Rough figures, taken from calculations and perturbed at random.

For Au migration by the interstitial mechanism in HfO2 (Pca21, polar orthorhombic, charge -1) (remark: In r2SCAN a form with the displaced host atom further from the guest, or the host further rearranged, lies up to 0.1 eV below the lowest compact form), approximate r2SCAN gives the Em in the (0 1 0) plane (upper bound) as about 1.73 eV.
Note on migration of the tantalum interstitial in rutile SnO2 (5+ charge state) (remark: r2SCAN's barrier changed by -0.42 eV from the smaller supercell to the larger, so it may not be converged in the cell's size; The lowest form's or the saddle's largest moves, in the smaller cell and then in HSE06, add up to over 0.8 Å, so HSE06's value is less sure): Em in the (0 0 1) plane (upper bound) with approximate r2SCAN is about 1.43 eV.
The approximate r2SCAN value of the upper limit on E_mig for 3D diffusion for migration of the oxygen interstitial in WC-type TaN (remark: In r2SCAN a form with the displaced host atom further from the guest, or the host further rearranged, lies up to 2.0 eV below the lowest compact form) is 5.18 eV.
In the case of migration of the carbon interstitial in Ru, the upper limit on E_mig for 3D diffusion from approximate r2SCAN is 1.27 eV.
The upper limit on E_mig for 3D diffusion for migration of the tantalum interstitial in rutile SnO2 (3+ charge state) (remark: At the lowest form or the saddle a carrier is only weakly bound, and spreads over much of the supercell), according to approximate r2SCAN, is 3.0 eV.
Density functional theory with approximate r2SCAN puts the upper limit on E_mig for 3D diffusion for Mn migration by the interstitial mechanism in HfO2 (Pca21, polar orthorhombic, charge +3, unpaired electrons: 4) (remark: r2SCAN's barrier changed by +0.44 eV from the smaller supercell to the larger, so it may not be converged in the cell's size) at 2.63 eV.
Approximate r2SCAN puts the upper limit on E_mig for 3D diffusion for migration of the ruthenium interstitial in 4H-SiC (2+ charge state) at 4.41 eV.
